Estimates for ideal, clean interfaces

| Compound | Theory | Work of interfacial separation [J m-2] |
|---|---|---|
| Mg₃Sb₂(10-11)/GeSe(100) | ML-predicted r2SCAN+rVV10 | 0.47 |